Machine-learning estimates (not calculations)

ML-r²SCAN gives a neutral Sn vacancy in Rh2NbSn in I4/mmm (Sn-rich) a ΔE_f of 1.84 eV.